## α-Al(100)/orthorhombic LiC(101)
ML-r²SCAN+rVV10 with HSE06 band edges results
remark: this method failed a lab check
n-type Schottky barrier: 0.8 eV